{"compound": "TlYP2S6", "space_group": "P21", "method": "ML-HSE06", "predicted band gap [eV]": 3.06}
{"compound": "NbTaAl2K4O10", "space_group": "Pm", "method": "ML-PBE0", "predicted band gap [eV]": 5.12}
{"compound": "MoHf3Ca3N8", "space_group": "R-3m", "method": "ML-HSE06", "predicted band gap [eV]": 1.13}
{"compound": "Li8SiSn4C3S16", "space_group": "I-4", "method": "ML-HSE06", "predicted band gap [eV]": 2.92}
{"compound": "CsCoS2O8", "space_group": "P-1", "method": "ML-HSE06", "predicted band gap [eV]": 2.58}
{"compound": "TcHg7Mg8Se8S8", "space_group": "R3m", "method": "ML-HSE06", "predicted band gap [eV]": 1.06}
{"compound": "RbH2N3O9", "space_group": "P1", "method": "ML-HSE06", "predicted band gap [eV]": 5.01}
{"compound": "Y5In5Te3W2O30", "space_group": "Cmm2", "method": "ML-HSE06", "predicted band gap [eV]": 3.67}
{"compound": "CoLa2BaS5", "space_group": "I4/mcm", "method": "ML-DD-r²SCANH with spin-orbit coupling", "predicted band gap [eV]": 2.29}
{"compound": "TiWO10P2", "space_group": "P-4", "method": "ML-HSE06", "predicted band gap [eV]": 3.91}
{"compound": "La2Sm4O9", "space_group": "P-3c1", "method": "ML-HSE06", "remark": "4f levels left out", "predicted band gap [eV]": 5.43}
{"compound": "PtNiBa3O6", "space_group": "R-3c", "method": "ML-HSE06", "predicted band gap [eV]": 4.11}
{"compound": "Hf3Sc2Ta3Ir10W2", "space_group": "R-3m", "method": "ML-HSE06", "predicted band gap [eV]": 0.00}
{"compound": "Rb2YBiO6", "space_group": "Fm-3m", "method": "ML-HSE06", "predicted band gap [eV]": 2.11}
{"compound": "Mn2Sb2Pt4O3F4", "space_group": "P1", "method": "ML-HSE06", "predicted band gap [eV]": 0.07}
{"compound": "MgZn3Te8", "space_group": "R-3m", "method": "ML-HSE06", "predicted band gap [eV]": 0.00}
{"compound": "K3Os12W3O44", "space_group": "Cmc21", "method": "ML-HSE06", "predicted band gap [eV]": 0.00}
{"compound": "AgCdBSe3", "space_group": "Cm", "method": "ML-GW (G0W0 from r²SCAN)", "predicted band gap [eV]": 1.77}
{"compound": "Ga2Ti8La6GeO31", "space_group": "Imm2", "method": "ML-evGW0", "predicted band gap [eV]": 4.18}
{"compound": "HfMnSr2S5", "space_group": "Cmc2_1", "method": "an ML model of an optimally tuned hybrid with spin-orbit coupling", "predicted band gap [eV]": 2.31}
{"compound": "Ti3ZrBa2Se2S8", "space_group": "Pmna", "method": "ML-HSE06", "predicted band gap [eV]": 1.25}
{"compound": "Ga3P4", "space_group": "R3", "method": "ML-DD-RSH-CAM with spin-orbit coupling", "predicted band gap [eV]": 1.19}
{"compound": "B7AsP6", "space_group": "P21/c", "method": "ML-HSE06", "predicted band gap [eV]": 1.67}
{"compound": "Y2CaTe4", "space_group": "Cmcm", "method": "ML-HSE06", "predicted band gap [eV]": 1.01}
{"compound": "YAl3(BO3)4", "space_group": "R32", "method": "ML-HSE06", "predicted band gap [eV]": 7.51}
{"compound": "NaSeI3", "space_group": "P21/c", "method": "ML-HSE06", "predicted band gap [eV]": 2.14}
{"compound": "NiPrBr", "space_group": "P6_3/mmc", "method": "ML-HSE06", "remark": "4f levels left out", "predicted band gap [eV]": 0.00}
{"compound": "RbKMgH4", "space_group": "Cmcm", "method": "ML-HSE06", "predicted band gap [eV]": 4.28}
{"compound": "HgLaO2Br", "space_group": "P2_1/m", "method": "ML-HSE06", "predicted band gap [eV]": 3.77}
{"compound": "CdSc4Ba7Sb4O24", "space_group": "Fm-3m", "method": "ML-HSE06", "predicted band gap [eV]": 5.01}
{"compound": "AlLiNaKO3", "space_group": "P-1", "method": "ML-HSE06", "predicted band gap [eV]": 5.30}
{"compound": "LiAlSi2As4", "space_group": "Pna21", "method": "ML-QSGW", "predicted band gap [eV]": 2.32}